Learned estimates of DFT results for known or invented materials

1. SrMgMn3Co (space group Pm-3m), Sr and Mg on each other's sites, charge: 0: ML-r2SCAN total energy change on exchanging the positions of two nearby atoms 1.39 eV
2. Nb₄Ge₂CN (space group #164), carbon–germanium anti-site defect pair, charge: 0: ML-r2SCAN total energy change on exchanging the positions of two nearby atoms 3.42 eV
3. HfMnSi (space group Pnma), Mn and Si on each other's sites, charge: 0: ML-r2SCAN total energy change on exchanging the positions of two nearby atoms 2.78 eV
4. Zr₁₂Al₃Ge₄Pt₃ (space group #112), germanium–platinum anti-site defect pair, charge: 0: ML-r2SCAN total energy change on exchanging the positions of two nearby atoms 0.68 eV
5. Zr₂Ni₂Ga (space group #127), gallium–nickel anti-site defect pair, charge: 0: ML-r2SCAN total energy change on exchanging the positions of two nearby atoms 1.23 eV
6. La₂Pt₃B₂ (space group #55), platinum–boron anti-site defect pair, charge: 0: ML-r2SCAN total energy change on exchanging the positions of two nearby atoms 1.77 eV
7. Ga8SbAs7 (space group R3m), As and Sb on each other's sites, charge: 0: ML-r2SCAN total energy change on exchanging the positions of two nearby atoms -0.33 eV
8. spinel CaFe₂O₄, calcium–iron anti-site defect pair, charge: 0: ML-r2SCAN+U total energy change on exchanging the positions of two nearby atoms 1.02 eV
9. La₂LuZr₅S₁₁ (space group #8), sulfur–lutetium anti-site defect pair, charge: 0: ML-r2SCAN+rVV10 total energy change on exchanging the positions of two nearby atoms 5.64 eV
10. GeSe₂ (space group #137), germanium–selenium anti-site defect pair, charge: 0: ML-r2SCAN+rVV10 total energy change on exchanging the positions of two nearby atoms 2.59 eV
11. CoPN₂ (space group #122), nitrogen–phosphorus anti-site defect pair, charge: 0: ML-r2SCAN total energy change on exchanging the positions of two nearby atoms 7.70 eV
12. YZr₂AlB₂Pb₂O₁₄ (space group #2), aluminum–yttrium anti-site defect pair, charge: 0: ML-r2SCAN total energy change on exchanging the positions of two nearby atoms 1.91 eV
13. YCu4GeP2 (space group P4/nmm), Cu and Ge on each other's sites, charge: 0: ML-r2SCAN total energy change on exchanging the positions of two nearby atoms 1.64 eV
14. HfTi₄In₃ (space group #123), indium–titanium anti-site defect pair, charge: 0: ML-r2SCAN total energy change on exchanging the positions of two nearby atoms 0.92 eV
15. Co₅VC₆ (space group #12), cobalt–vanadium anti-site defect pair, charge: 0: ML-r2SCAN total energy change on exchanging the positions of two nearby atoms 1.11 eV
16. PrNiSbO₆ (space group #15), antimony–nickel anti-site defect pair, charge: 0: ML-r2SCAN total energy change on exchanging the positions of two nearby atoms 0.89 eV